# ML estimates (not calculations)

ML-r2SCAN+rVV10 run on NdGa2(0001)/YAlO3(100) (remark: this method failed a lab check) finished: work of separation = 1.73 J m-2
ML-r2SCAN+rVV10 run on MnPd(110)/Cu(100), coincidence cell 3 (remark: this method failed a lab check) finished: work of separation = 3.08 J m-2
ML-r2SCAN+rVV10 run on I41/amd YVO4(110) on R-3m B6As(0001) (remark: this method failed a lab check) finished: work of separation = 2.26 J m-2
ML-r2SCAN+rVV10 run on InSe(0001) [P-6m2]/Pr2O2Se(0001) (remark: this method failed a lab check) finished: work of separation = 0.34 J m-2
ML-r2SCAN+rVV10 run on hexagonal Co(0001)/ScS(100) (remark: this method failed a lab check) finished: work of separation = 2.07 J m-2
ML-r2SCAN+rVV10 run on Ti5Si4(001)/ScN(100) (remark: this method failed a lab check) finished: work of separation = 2.10 J m-2
ML-r2SCAN+rVV10 run on NiAl(110)/rhombohedral MoS2(0001) (remark: this method failed a lab check) finished: work of separation = 0.65 J m-2
ML-r2SCAN+rVV10 run on MoO3(100)/Ba2Nb5O9(001), coincidence cell 2 (remark: this method failed a lab check) finished: work of separation = 1.73 J m-2
ML-r2SCAN+rVV10 run on tetragonal MoO2(001)/AlAs(110) (remark: this method failed a lab check) finished: work of separation = 1.31 J m-2
ML-r2SCAN+rVV10 run on Pm-3m PrMg(100) on Fm-3m Cu(111) (remark: this method failed a lab check) finished: work of separation = 2.38 J m-2
ML-r2SCAN+rVV10 run on Fm-3m SrO(100) on C2/m Ga2O3(100) (remark: this method failed a lab check) finished: work of separation = 0.86 J m-2
ML-r2SCAN+rVV10 run on ZnGeO3(0001)/RbDyO2(0001), coincidence cell 2 (remark: this method failed a lab check) finished: work of separation = 0.75 J m-2
ML-r2SCAN+rVV10 run on P4/nmm PrOI(001) on R-3m RbHoSe2(11-20), fit 2 (remark: this method failed a lab check) finished: work of separation = 0.23 J m-2
ML-r2SCAN+rVV10 run on I41/amd TiO2(101) on Imm2 SrSi6N8(110), fit 2 (remark: this method failed a lab check) finished: work of separation = 2.06 J m-2
ML-r2SCAN+rVV10 run on Pm-3m YbIn(100) on Pm-3m BaNbO3(110) (remark: this method failed a lab check) finished: work of separation = 1.80 J m-2
ML-r2SCAN+rVV10 run on cubic PbTiO3(110)/YAg(100) (remark: this method failed a lab check) finished: work of separation = 3.41 J m-2
ML-r2SCAN+rVV10 run on KMnF3(111)/rhombohedral Ga2O3(01-12), coincidence cell 2 (remark: this method failed a lab check) finished: work of separation = 1.30 J m-2
ML-r2SCAN+rVV10 run on LiH(100)/NaCl(100) (remark: this method failed a lab check) finished: work of separation = 0.27 J m-2
ML-r2SCAN+rVV10 run on MoSe2(0001)/Fe(111) (remark: this method failed a lab check) finished: work of separation = 1.27 J m-2
ML-r2SCAN+rVV10 run on SrS(100)/BaMg2P2(0001) (remark: this method failed a lab check) finished: work of separation = 0.76 J m-2
ML-r2SCAN+rVV10 run on TiAlN2(001) [rock salt (100)]/hexagonal CdS(10-10) (remark: this method failed a lab check) finished: work of separation = 1.08 J m-2
ML-r2SCAN+rVV10 run on NiAl(110)/Ge(110), coincidence cell 2 (remark: this method failed a lab check) finished: work of separation = 2.12 J m-2
ML-r2SCAN+rVV10 run on Fe(110)/BaAu2O4(110) (remark: this method failed a lab check) finished: work of separation = 3.79 J m-2
ML-r2SCAN+rVV10 run on CdTe(110)/Ga4GeO8(001) (remark: this method failed a lab check) finished: work of separation = 0.63 J m-2